Surrogate-model predictions

formula  case  theory  remark  thermodynamic charge transition level (+1/0) from the valence band [eV]
polar orthorhombic HfO2  nearest-neighbor pair of Nb substituting for Hf and C on the Hf site  ML-predicted HSE06  shallow levels aren't counted  4.02